Surrogate-model predictions

Crystal  Functional  Remark  Work of separation [J/m²]
cubic RbF(100) with a fcc Cu(111) overlayer  estimated r2SCAN+rVV10  this method failed a lab check: work of separation  0.32
rhombohedral KTbS2(0001) with a face-centered cubic Pt(111) overlayer  estimated r2SCAN+rVV10  this method failed a lab check: work of separation  0.51
trigonal Ti2O(0001) with a cubic ScPt3(111) overlayer  estimated r2SCAN+rVV10  -  5.54
orthorhombic CrB(010) with an orthorhombic Hf3AlN(021) overlayer  estimated r2SCAN+rVV10  -  5.28
cubic CoSi2(111) with a Td-TaIrTe4(001) overlayer  estimated r2SCAN+rVV10  -  0.6
tetragonal PrOI(001) with a cubic Co2MnSi(110) overlayer  estimated r2SCAN+rVV10  this method failed a lab check: work of separation  0.33
orthorhombic Y3TaO7(100) with an A15 Nb3Te(110) overlayer  estimated r2SCAN+rVV10  this method failed a lab check: work of separation  2.37
Cu3Au-type NbIr3(110) with a NiAs-type RhTe(10-11) overlayer  estimated r2SCAN+rVV10  -  3.71
Pm-3m SrMg(110) on Cmcm VB(001)  estimated r2SCAN+rVV10  -  2.21
cubic Laves phase YRh2(100) with a C49 HfGe2(001) overlayer  estimated r2SCAN+rVV10  -  3.29
cubic HfN(100) with a cubic LaS(100) overlayer  estimated r2SCAN+rVV10  -  1.04
cubic ScPdSb(100) with a cubic ScSb(100) overlayer  estimated r2SCAN+rVV10  this method failed a lab check: work of separation  1.29
Pm-3m TmIn3(110) on Fd-3m LaNi2(111)  estimated r2SCAN+rVV10  -  2.45
ferroelectric orthorhombic HfO2(110) with a SiO2(100) [I-42d] overlayer  estimated r2SCAN+rVV10  -  2.74
Fm-3m CoSi2(111) on Pm-3m TmAu(111)  estimated r2SCAN+rVV10  -  2.85
C54 RuAl2(001) with a 1T-PtTe2(0001) overlayer  estimated r2SCAN+rVV10  this method failed a lab check: work of separation  1.2